Machine-learning estimates, not calculations

orthorhombic SrSn(010) deposited on cubic TmTl(100) was studied in surrogate r2SCAN+rVV10, where its work of separation W_sep equals 1.3 J/m^2.
tetragonal CsAgO(110) deposited on orthorhombic AgCuS(010) was studied in surrogate r2SCAN+rVV10, where its work of separation W_sep equals 0.4 J/m^2.